Surrogate-model predictions

Crystal  Functional  Remark  Result
TiTc(110)/HfO2(010) (Pbca)  ML-estimated r2SCAN+rVV10  this method failed a lab check: work of separation  work of interfacial separation 2.69 J m-2
Pnma Co2Si(001) on P-3m1 SnS2(0001)  ML-estimated r2SCAN+rVV10  this method failed a lab check: work of separation  work of interfacial separation 1.59 J m-2
SrSb2O6(10-11)/KErS2(0001)  ML-estimated r2SCAN+rVV10  -  work of interfacial separation 0.44 J m-2
VNi3(001)/VRh3(100)  ML-estimated r2SCAN+rVV10  -  work of interfacial separation 5.41 J m-2
SrS2(001)/YNiSb(110)  ML-estimated r2SCAN+rVV10  -  work of interfacial separation 2.47 J m-2
Ta3B2(100)/Si(110)  ML-estimated r2SCAN+rVV10  this method failed a lab check: work of separation  work of interfacial separation 3.57 J m-2
Mo3Te4(10-11)/Sr3SnO(100)  ML-estimated r2SCAN+rVV10  -  work of interfacial separation 1.72 J m-2
rock-salt NbN(100)/PdCoO2(0001)  ML-estimated r2SCAN+rVV10  -  work of interfacial separation 3.58 J m-2
P4/mmm TaRu(111) on Pm-3m TbHg(110)  ML-estimated r2SCAN+rVV10  -  work of interfacial separation 3.31 J m-2
Ru(0001)/KBr(001) interface  ML-estimated r2SCAN+rVV10  this method failed a lab check: a work of adhesion's change between two substrates  work of separation (WoS) 0.59 J m-2
RbBr(100)/BeSiN2(010)  ML-estimated r2SCAN+rVV10  -  work of interfacial separation 0.65 J m-2
P63/mmc NbSe2(0001) on P6/mmm HfB2(0001)  ML-estimated r2SCAN+rVV10  -  work of interfacial separation 2.94 J m-2
Bi4O7(010)/MgAl2Se4(0001)  ML-estimated r2SCAN+rVV10  -  work of interfacial separation 0.22 J m-2
HoHg(110)/Pd7Se4(100)  ML-estimated r2SCAN+rVV10  -  work of interfacial separation 2.97 J m-2
Ag(001)/NiSi2(111) interface  ML-estimated r2SCAN+rVV10  this method has passed no lab check, and failed one on pairs that react  work of separation (WoS) 2.08 J m-2
Sb2Te(0001)/RuO2(110)  ML-estimated r2SCAN+rVV10  -  work of interfacial separation 0.95 J m-2
Mo3Te4(10-11)/Bi12SiO20(100)  ML-estimated r2SCAN+rVV10  this method failed a lab check: work of separation  work of interfacial separation 0.62 J m-2
P21/c MoO2(010) on Fd-3m LiZn(111)  ML-estimated r2SCAN+rVV10  -  work of interfacial separation 1.39 J m-2
I4/mmm Gd2BiO2(001) on F-43m CuBr(110)  ML-estimated r2SCAN+rVV10  this method failed a lab check: work of separation  work of interfacial separation 2.05 J m-2
La2O2S(01-11)/PtS(110)  ML-estimated r2SCAN+rVV10  -  work of interfacial separation 0.89 J m-2
PtTe(0001)/LaSb(100)  ML-estimated r2SCAN+rVV10  -  work of interfacial separation 0.73 J m-2
LaRhO3(001)/Ag2SO4(011)  ML-estimated r2SCAN+rVV10  -  work of interfacial separation 1.46 J m-2
Co2MnSi(111)/TaAs(001)  ML-estimated r2SCAN+rVV10  -  work of interfacial separation 5.02 J m-2
KPrTe2(10-14)/ZnSe(110)  ML-estimated r2SCAN+rVV10  -  work of interfacial separation 0.31 J m-2